Estimated by a model fitted to DFT

| crystal | symmetry | case | functional | migration barrier [eV] |
|---|---|---|---|---|
| Ga2O3 | C2/m | Ni migration by the vacancy mechanism, β-phase, on Ga's site, paired with a vacancy of Ga, charge +4 | estimated HSE06 | 2.91 |